Estimates, from a fitted model

ML-estimated volume per atom [Å³]
SmInNi$_{2}$: 18.2
CdH$_{3}$BrO$_{5}$: 12.1
IrO$_{7}$Y$_{3}$: 12.7
ScAu5: 17.4
GaW$_{3}$: 15.3
K3SiZr3 (C2/m): 33
Ca$_{7}$Si$_{6}$: 25
Sr$_{2}$Nb$_{6}$Te$_{2}$O$_{21}$: 14.2
Cs$_{2}$IrPt$_{3}$Se$_{6}$: 27
In$_{2}$CoTe$_{4}$: 32
monoclinic Y$_{2}$Ba$_{4}$O$_{11}$ (C2/c): 16.0
LiY$_{0.95}$La$_{0.05}$Mo$_{3}$O$_{8}$: 11.5
Pb$_{1.4}$Sr$_{0.6}$SnSbO$_{6.5}$: 13.7
Mg5Ge4H10O18: 10.3
Ca$_{2}$NbBO$_{6}$: 11.8
CuPbO$_{3}$: 13.1
LaN0.96Al0.04: 18.3
Ca2MgF6: 12.7
TbSiRh: 18.0
monoclinic KAs$_{3}$PbO$_{9}$ (P2$_{1}$/c): 14.8
CuH2O10Si4: 11.6
AlTlPbS$_{4}$: 26
Mn3AsIr (Pm-3m): 14.3
orthorhombic Ag$_{3}$HPdS$_{2}$Br$_{2}$O$_{6}$ (Cmc2$_{1}$): 16.4
Cu$_{3}$Cd$_{0.0593}$Pd$_{0.9297}$N: 11.8
NaAl(SO$_{4}$)$_{2}$: 11.6
Ge$_{0.92}$Si$_{0.08}$S: 22
La$_{0.6}$Y$_{0.4}$FeAsO: 16.9
C16H4F6O2S2: 12.1
orthorhombic RbDy$_{2}$Ag$_{3}$Se$_{5}$ (Cmcm): 25
PrCoC$_{2}$: 13.2
tetragonal TlIn$_{2}$AuSe$_{4}$ (I-42d): 28